Surrogate-model predictions for known or invented materials:

With ML-r²SCAN with HSE06 band edges, we obtain for F vacancy in Sr2OF2 (P-3m1) (remark: further charges may be stable) a (0/+) level relative to the valence band maximum of 4.08 eV.

Calculations on the Ir_i defect in iridium fluoride (IrF3) (R-3c, rhombohedral) with ML-HSE (remark: further charges may be stable) yield a (0/+) level relative to the valence band maximum of 0.86 eV.